Machine-learning estimates, not calculations

| formula | space group | case | method | remark | result |
|---|---|---|---|---|---|
| rutile GeO2 | - | C on the Ge site next to Ga substituting for Ge | ML-estimated HSE06 | - | E_B (neutral) 0.75 eV |
| hexagonal GaN | - | Mg on Ga's site next to Sb on Ga's site | estimated HSE06 | - | binding energy evaluated at the conduction band's bottom 0.9 eV |
| cuprite Cu2O | - | substitutional As on the O sublattice beside Al on the Cu site | surrogate HSE06 | shallow levels aren't counted | ε(0/-1) − E_V 1.98 eV |
| 4H-SiC | - | complex of chlorine substituting for carbon and a potassium atom at an interstitial site | surrogate HSE06 | - | energy gain upon Cl_C(-1) + K_i(+1) + e⁻ → Cl_C–K_i(-1) 1.16 eV |
| bixbyite Y2O3 | - | Lu on interstitial sites carrying total charge +3 | ML-HSE06 | - | migration barrier 1.91 eV |
| Al2O3 | - | interstitial Si atoms in charge state +2, corundum | surrogate HSE06 | - | rate-limiting migration barrier 2.43 eV |
| monoclinic HfO2 | - | N on O's site next to interstitial Hf | ML-HSE06 | - | fixed-charge binding energy (q = -1) 0.5 eV |
| In0.5Ga0.5As, with In and Ga in alternate (001) planes (the real alloy is mostly random) | - | Si on the Ga sublattice immediately neighbouring a single La atom replacing In | estimated HSE06 | - | binding energy (positive if they attract) (La_In(0) + Si_Ga(+1) → La_In–Si_Ga(+1)) 0.05 eV |
| alpha-quartz SiO2 | P3221 | nearest-neighbour configuration of substitutional P on the Si site and substitutional Y on the Si site | ML-predicted HSE06 | - | E_B (neutral) 6.09 eV |
| zinc-blende InP | - | Fe occupying one In site as a nearest neighbour of an extra K atom between lattice sites | ML-HSE06 | - | stabilization energy of the pair in Fe_In(0) + K_i(+1) → Fe_In–K_i(+1) 0.15 eV |
| c-Si | - | Co_i-F_i complex | ML-HSE06 | - | energy released by the reaction Co_i(+1) + F_i(-1) → Co_i–F_i(0) 0.95 eV |
| ZrO2 | P21/c | Cr on interstitial sites with charge 0, monoclinic | estimated HSE06 | - | activation energy for migration 2.46 eV |